Machine-learning estimates, not calculations

ML-predicted HSE06 hybrid DFT gives a Re atom occupying an Al lattice site complexed with a S atom occupying an As lattice site in cubic AlAs (remark: shallow levels aren't counted) a donor level (+1/0) above Ev of 1.46 eV.

ML-r2SCAN meta-GGA predicts that interstitial Si diffusion in In2O3 (Ia-3, #206) (bixbyite, neutral charge state) has a migration barrier of 1.51 eV.

ML-HSE06 hybrid DFT predicts that an Al atom occupying a Si lattice site complexed with a La atom occupying a Si lattice site in beta-N4Si3 (P63/m, #176) has a complex binding energy (positive = bound) for neutral pair from neutral constituents of 0.77 eV.

ML-HSE06 hybrid DFT predicts that a Nb atom occupying an Al lattice site complexed with a Ti atom occupying an Al lattice site in sapphire (Al2O3) has a complex binding energy (positive = bound) for n-type limit, EF = Ec of 0.23 eV.

surrogate HSE06 hybrid DFT predicts that a Be atom occupying a Ga lattice site complexed with a Cu atom occupying a Ga lattice site in wurtzite GaN has a complex binding energy (positive = bound) for (Be_{Ga}-Cu_{Ga}) (q = -3) from Be_{Ga} (q = -1) + Cu_{Ga} (q = -2) of -0.84 eV.

estimated r2SCAN meta-GGA gives N migration by the vacancy mechanism in ZnS (F-43m) (zinc-blende, on S's site, paired with a vacancy of S, charge +1) a migration barrier of 1.96 eV.

ML-r2SCAN meta-GGA predicts that the Be–vacancy pair moving on the Zn sublattice in TeZn (F-43m, #216) (zinc-blende, 2- charge state) has a migration barrier of 1.46 eV.

surrogate HSE06 hybrid DFT predicts that a Nb atom occupying a Zn lattice site complexed with vanadium at an interstitial site in wurtzite OZn (remark: shallow levels aren't counted) has a double donor level (+2/+1) above Ev of 2.19 eV.

ML-estimated r2SCAN meta-GGA gives interstitial W diffusion in CSi (P63mc, #186) (4H, 2+ charge state) a migration barrier of 2.57 eV.

ML-HSE06 hybrid DFT gives the Ca–vacancy pair moving on the Ga sublattice in GaSb (F-43m, #216) (zinc-blende, 2- charge state) a migration barrier of 2.02 eV.

ML-predicted r2SCAN meta-GGA gives interstitial Mn diffusion in N2OSi2 (Cmc21, #36) (orthorhombic, 1+ charge state) a migration barrier of 0.36 eV.

ML-HSE06 hybrid DFT predicts that a substitutional Te atom complexed with vanadium at an interstitial site in c-Si has a complex binding energy (positive = bound) for (Te_{Si}-vanadium_{i}) (q = 0) from Te_{Si} (q = 0) + vanadium_{i} (q = 0) of 0.98 eV.

estimated HSE06 hybrid DFT predicts that a Fe atom occupying a Zr lattice site complexed with C at an interstitial site in monoclinic O2Zr (P21/c, #14) (remark: shallow levels aren't counted) has a transition level (+2/0) above Ev of 3.08 eV.

ML-estimated HSE06 hybrid DFT predicts that a vacancy of Zr next to interstitial Cr in HfZrO4 (Pc) (an ordered alloy) (remark: shallow levels aren't counted) has a transition level (-3/-4) above Ev of 5.01 eV.

ML-predicted HSE06 hybrid DFT gives an As atom occupying a Si lattice site complexed with a N atom occupying an O lattice site in zircon-type HfO4Si a complex binding energy (positive = bound) for (As_{Si}-N_{O}) (q = 0) from As_{Si} (q = +1) + N_{O} (q = -1) of 1.44 eV.

ML-predicted HSE06 hybrid DFT gives an As atom occupying an O lattice site complexed with Ni at an interstitial site in monoclinic HfO2 (P21/c, #14) a complex binding energy (positive = bound) for (As_{O}-Ni_{i}) (q = 0) from As_{O} (q = -1) + Ni_{i} (q = +1) of 0.99 eV.

estimated HSE06 hybrid DFT predicts that Si migration by the vacancy mechanism in Y2O3 (Ia-3) (bixbyite, on O's site, paired with a vacancy of O, charge -2) has a migration barrier of 3.26 eV.

ML-HSE06 hybrid DFT predicts that a Ga atom occupying a Sr lattice site complexed with a Ni atom occupying a Ti lattice site in tetragonal O3SrTi (I4/mcm, #140) has a complex binding energy (positive = bound) for (Ga_{Sr}-Ni_{Ti}) (q = -1) from Ga_{Sr} (q = +1) + Ni_{Ti} (q = -2) of 0.21 eV.

ML-HSE06 hybrid DFT predicts that a Ta atom occupying an Al lattice site complexed with a Ti atom occupying an Al lattice site in 2H-AlN (remark: shallow levels aren't counted) has a double donor level (+2/+1) above Ev of 3.21 eV.

ML-predicted HSE06 hybrid DFT predicts that a substitutional Bi atom complexed with Li at an interstitial site in diamond-cubic Ge (remark: shallow levels aren't counted) has a transition level (+2/0) above Ev of 0.58 eV.

surrogate HSE06 hybrid DFT gives C at an interstitial site complexed with F at an interstitial site in zinc blende Si0.5Ge0.5 (F-43m, #216) (atomically ordered alloy) (remark: shallow levels aren't counted) an acceptor level (0/-1) above Ev of 0.5 eV.

surrogate HSE06 hybrid DFT predicts that an Al atom occupying a Si lattice site complexed with a Sc atom occupying a Si lattice site in alpha-quartz O2Si (P3221, #154) has a complex binding energy (positive = bound) for (Al_{Si}-Sc_{Si}) (q = 0) from Al_{Si} (q = 0) + Sc_{Si} (q = 0) of 0.74 eV.

estimated HSE06 hybrid DFT gives Cu at an interstitial site complexed with Na at an interstitial site in BN (F-43m, #216) a complex binding energy (positive = bound) for (Cu_{i}-Na_{i}) (q = 0) from Cu_{i} (q = -1) + Na_{i} (q = +1) of 1.85 eV.

ML-estimated HSE06 hybrid DFT gives Si on Al's site next to interstitial N in rhombohedral LaAlO3 (R-3c) a complex binding energy (positive = bound) for neutral pair from neutral constituents of 3.12 eV.

estimated r2SCAN meta-GGA predicts that interstitial Fe diffusion in Se2W (P63/mmc, #194) (bulk 2H, 3+ charge state) has a migration barrier of 0.96 eV.

ML-estimated HSE06 hybrid DFT predicts that a C atom occupying an O lattice site complexed with a La atom occupying a Ga lattice site in beta-Ga2O3 (C2/m, #12) has a complex binding energy (positive = bound) for (C_{O}-La_{Ga}) (q = +4) from C_{O} (q = +4) + La_{Ga} (q = 0) of -0.07 eV.

ML-HSE06 hybrid DFT gives a Ga atom occupying a Sc lattice site complexed with a Hf atom occupying a Sc lattice site in cubic O3Sc2 a complex binding energy (positive = bound) for (Ga_{Sc}-Hf_{Sc}) (q = -1) from Ga_{Sc} (q = 0) + Hf_{Sc} (q = -1) of 0.64 eV.

estimated HSE06 hybrid DFT gives a Hf atom occupying a Ge lattice site complexed with a K atom occupying a Ge lattice site in alpha-quartz GeO2 (remark: shallow levels aren't counted) an acceptor level (0/-1) above Ev of 1.64 eV.

ML-predicted HSE06 hybrid DFT gives As on Sn's site next to interstitial F in alpha-SnO (P4/nmm) a complex binding energy (positive = bound) for neutral pair from neutral constituents of 0.84 eV.

ML-HSE06 hybrid DFT predicts that C at an interstitial site complexed with Li at an interstitial site in zinc blende AsB has a complex binding energy (positive = bound) for (C_{i}-Li_{i}) (q = +1) from C_{i} (q = 0) + Li_{i} (q = +1) of 0.64 eV.

ML-estimated HSE06 hybrid DFT predicts that a Mg vacancy complexed with a Mg vacancy in periclase (MgO) (remark: shallow levels aren't counted) has a transition level (-3/-4) above Ev of 2.49 eV.

ML-estimated HSE06 hybrid DFT gives a C atom occupying a P lattice site complexed with a Nb atom occupying a Ga lattice site in 3C-GaP a complex binding energy (positive = bound) for (C_{P}-Nb_{Ga}) (q = +1) from C_{P} (q = -1) + Nb_{Ga} (q = +2) of 0.9 eV.